Machine-learning estimates, not calculations

estimated HSE06 predicts that the first-neighbour pair formed by an extra N atom between lattice sites and one Cr atom in an interstitial position in m-HfO2 has a reaction energy gain for Cr_i(+2) + N_i(-1) → Cr_i–N_i(+1) of 1.66 eV.

ML-predicted HSE06 predicts that the Cl_O-Cu_In pair in bixbyite In2O3 has a pair binding energy (Cl_O(+1) + Cu_In(-2) → Cl_O–Cu_In(-1)) of 1.64 eV.

estimated HSE06 predicts that a Te dopant on a Si site next to a vanadium dopant on a C site in 4H-SiC (space group P6₃mc) has a complex binding energy (> 0 is attractive) for (Te_{Si}–vanadium_{C})⁰ from Te_{Si}⁰ + vanadium_{C}⁰ of 1.55 eV.

ML-predicted HSE06 gives substitutional Mn on the Ti site directly beside substitutional Na on the Ti site in rutile (TiO2) an association energy for Mn_Ti(0) + Na_Ti(-3) → Mn_Ti–Na_Ti(-3) of 0.08 eV.

surrogate HSE06 predicts that tantalum on the hafnium site beside substitutional oxygen on the hafnium sublattice in Hf0.5Zr0.5O2 in hafnia's polar orthorhombic form, with Hf and Zr in alternate (001) planes has a binding energy of the pair in charge state -6 of 0.39 eV.

ML-predicted HSE06 predicts that Sc on the Ga sublattice immediately neighbouring substitutional Ge on the Ga site in β-Ga2O3 has a binding energy (positive if they attract) (Ge_Ga(+1) + Sc_Ga(0) → Ge_Ga–Sc_Ga(+1)) of 0.04 eV.

surrogate HSE06 predicts that Ta occupying one Al site paired with a vacant O site at nearest-neighbour distance in sapphire (Al2O3) has a pair binding energy for a Fermi level at the conduction band's bottom of 2.88 eV.

estimated HSE06 predicts that one Mg atom in place of a host Si atom adjacent to the Cu_i defect in α-quartz SiO2 has a binding energy (positive if they attract) (Fermi level at mid-gap) of 2.9 eV.